Rough figures, taken from calculations and perturbed at random

crystal	symmetry	case	theory	energy barrier for migration along [0 1 0] [eV]
NiSi	Pnma	migration of the B_Si–V_Si pair, orthorhombic	approximate r2SCAN meta-GGA	1.11